CaO4Rb (space group P2_1/m, no. 11) by ML-HSE06 → estimated electronic band gap 1.3 eV
Pt6AgIn8 (space group Pmm2) by ML-r2SCAN → E_form -0.5 eV atom⁻¹